Estimates, from a fitted model

Each compound, then its ML-estimated static dielectric constant ε_s
YbAs0.95P0.05O4 [I41md] is 11
Cu2Li2O5 is 12
Sr1.92Ca0.08TlCuO5.24 is 20
NaFePb2O6 is 21
CsZnV3O9 is 9
NaGa3As2H4O12 is 8
EuBe2P2 is 14
CsSr(NO2)3 is 6.0
LaTaTiS6 is 42
Na0.8Ag1.2MoO4 is 9
K2TeMo3Rh4O18 is 11
SnV4Se8 is 16
Sr3Ta2ZnO9 is 32
TiSiO4 is 12
Mn0.97Ni0.03GeF6 is 5.6
Ti0.25V0.0075Zr0.2425Hf0.25Sn0.25O2 is 28
SrCS3 is 10
Mg3WP2Ba3O14 is 10
BZn2NbO6 is 19
Ca(PO2)2 is 7.0
PbSn0.47Ti0.53O3 [P4mm] is 790
RbTb3Bi6S12Br4 is 35
KRbPrNbO5 is 17
Nd2MnCoO6 is 18
Nb2MnNi3O9 is 17
Sr2Y2ZnGe2O10 is 13
BaSiS3 is 10
Ti3NiH2I8O22 is 13
Sr3CaNb2Bi6O18 is 48
SrNi(GeO3)2 is 9
EuCd2P1.9N0.1 is 20
Ba3TbTa3O12 is 29